non-crystalline SiSrBaON (27.9 at.% Si, 9.9 at.% Sr, 5.1 at.% Ba, 29.7 at.% O and 27.4 at.% N) was studied in ML-r²SCAN+rVV10 (remark: a learned potential made the glass), where its Young modulus equals 92 GPa.
K4RhSbCl12 (space group P4/mmm) was studied in ML-r²SCAN+rVV10, where its average electron effective mass equals 1.03 m0.
Within ML-HSE06 + spin-orbit coupling, Ge/Si0.8125Ge0.1875 on Si(001) (remark: this method failed a lab check) is found to have a conduction band offset of the second layer with respect to the first layer of -0.34 eV.
Within ML-HSE06 hybrid DFT, Ho replacing Cd in orthorhombic Cd₂ZnSe₂S (space group Cmc2₁, No. 36) (remark: further charges may be stable; 4f levels left out) is found to have a (+/0) thermodynamic transition level above the valence band edge of 2.02 eV.
orthorhombic Sr₁₀As₂S₇ (space group Pnnm, No. 58) was studied in ML-HSE06 hybrid DFT, where its predicted energy gap equals 1.64 eV.
RuRh9Pt2 (space group P4/mmm) was studied in ML-r2SCAN meta-GGA, where its plasma frequency ω_p equals 7.17 eV.
Within ML-r²SCAN+U and HSE06, monoclinic Cs₃Rb₂PuO₆ (space group C2/m, No. 12) is found to have an ε(0) of 11.2.
Sn replacing As in tetragonal NbO(AsO₄) (space group P4/n, No. 85) was studied in ML-HSE06 hybrid DFT (remark: further charges may be stable), where its (+/0) thermodynamic transition level above the valence band edge equals 0.95 eV.
Within ML-r²SCAN+rVV10, amorphous Hf74Cr20Al6 oxide (remark: a learned potential made the glass) is found to have a gravimetric density of 8.13 g/cc.
Within ML-HSE06 hybrid DFT, monoclinic La₂Cu₂O₅ (space group Pm, No. 6) is found to have an optical dielectric constant of 4.78.
Cs4Rb3TlSe6 (space group Ibam) was studied in ML-r²SCAN+rVV10, where its predicted energy gap equals 1.34 eV.
Within ML-r²SCAN+rVV10 with HSE06 band edges, Al₄CO₄(010) [Cmc2₁]/ZnGa₂O₄(111) [Fd-3m] is found to have a valence band offset of the film with respect to the substrate of 0.16 eV.
the orthorhombic Sc₃Zn₃Ga (010) surface (space group Imm2, No. 44) was studied in ML-r2SCAN meta-GGA, where its E_ads(O) from r2SCAN equals -3.07 eV.
triclinic RbNaCN₂ (space group P-1, No. 2) was studied in ML-r²SCAN+rVV10, where its formation energy equals -0.60 eV atom⁻¹.
rhombohedral Sc₉Co₃Ir₈ (space group R3m, No. 160) was studied in ML-r2SCAN meta-GGA, where its shear modulus μ equals 72 GPa.
Within an ML model of a dielectric-dependent hybrid + spin-orbit coupling, the PbSnO₃/KNbO₃ heterojunction, (001) orientation, at the in-plane lattice constant of CaSn₀.₂₅Ti₀.₇₅O₃ (remark: this method failed a lab check) is found to have a valence band offset of the first layer with respect to the second layer of 0.67 eV.
rhombohedral UBr₂F (space group R3m, No. 160) was studied in ML-r²SCAN+rVV10, where its average electron effective mass equals 1.17 m0.
hexagonal Hf₄ZnP (space group P-6m2, No. 187) was studied in ML-r2SCAN meta-GGA, where its B_0 equals 134 GPa.
Within ML-r²SCAN+rVV10, rhombohedral KSn₃RuF₃ (space group R-3c, No. 167) is found to have a formation energy of -1.69 eV atom⁻¹.
Within ML-r2SCAN meta-GGA, Ge and Zr on each other's sites in MgZrGeO5 (space group P-1) (charge: 0) is found to have a defect formation energy E_form of a closely spaced antisite pair of 1.26 eV.
orthorhombic Bi₂S₃ (space group Fddd, No. 70) was studied in ML-r2SCAN meta-GGA, where its mean κ_lat at 300 K with no phonon–isotope scattering (r2SCAN phonon BTE) equals 1.32 W m⁻¹ K⁻¹.
Within ML-r²SCAN+rVV10, Sc and Ca on each other's sites in Ca3Sc2Te6 (space group R-3m) (charge: 0) is found to have a defect formation energy E_form of a closely spaced antisite pair of 0.38 eV.
Within ML-r²SCAN+rVV10, Rb2(NH3)4SO4 (space group P-421c) (remark: without LO-TO splitting) is found to have a top zone-centre optical mode of 3702 cm⁻¹.
the single-layer antimonene/Cu₃Au(111) interface was studied in ML-r²SCAN+rVV10, where its unrelaxed work of separation W_sep equals 1.13 J/m².
Ti replacing Zr in tetragonal Zr₃SiO₈ (space group I-42m, No. 121) was studied in ML-r²SCAN with HSE06 band edges (remark: further charges may be stable), where its (+/0) thermodynamic transition level above the valence band edge equals 0.81 eV.
Within ML-r2SCAN meta-GGA, Ca3Mn9Ge4N13 (space group P4212) is found to have a shear modulus μ of 65 GPa.
Within ML-r²SCAN+rVV10, non-crystalline Se-Te-Si (34 at.% Te and 22 at.% Si, balance Se) (remark: a learned potential made the glass) is found to have a Young modulus of 13.6 GPa.
the hexagonal ScNi₂As (10-12) surface (space group P6₃/mmc, No. 194) was studied in an ML model of the study of adsorption in HSE06+D4 (starting from r²SCAN's structures), where its HSE06+D4 adsorption energy of carbon equals 2.11 eV.
the monoclinic Zn₂P₂O₇ (11-1) surface (space group C2/c, No. 15) (from the bulk band edges) was studied in ML-HSE06 hybrid DFT, where its IP equals 9.31 eV.
amorphous Lu47Ti41Ag12 oxide was studied in ML-r²SCAN+rVV10 (remark: a learned potential made the glass), where its gravimetric density equals 7.13 g/cc.
β-Al0.75Ga1.25O3/β-Al1.5In0.25Ga0.25O3 on β-AlGaO3(001) was studied in an ML model of a dielectric-dependent hybrid + spin-orbit coupling (remark: this method failed a lab check), where its valence band offset of the first layer with respect to the second layer equals 0.18 eV.
Within ML-r²SCAN+U, monoclinic NaYMnWO₆ (space group P2₁, No. 4) is found to have an average electron effective mass of 8.5 m0.